ML-r²SCAN+rVV10 predicts that B16H14O10 (space group P-1, no. 2) has a CB1–CB2 separation of 0.19 eV.